Values estimated by a neural network for real and hypothetical materials (not calculations).

formula  functional  remark  Young's modulus [GPa]
InTe glass (atomic ratio In:Te = 38:62)  ML-r2SCAN+rVV10  a learned potential made the glass  26.5
Si23.6Al6.4P3.7O66.2 glass  ML-r2SCAN+rVV10  a learned potential made the glass  69
Ge20.8Y15.1O64.2 glass  ML-r2SCAN+rVV10  a learned potential made the glass  90
Al39.3Sr1.6O56.1N3 glass  ML-r2SCAN+rVV10  a learned potential made the glass  156
amorphous Ni89Si11 oxynitride with 22% N  ML-r2SCAN+rVV10  a learned potential made the glass  105
amorphous As8Ge4Te88  ML-r2SCAN+rVV10  a learned potential made the glass  19.0
amorphous H46Ti28C18N8 at 1.337 g/cm³  ML-r2SCAN+rVV10  a learned potential made the glass  68
a-HfO2-TiO2-La2O3 (molar ratio 65.6:28.6:5.8)  ML-r2SCAN+rVV10  a learned potential made the glass  132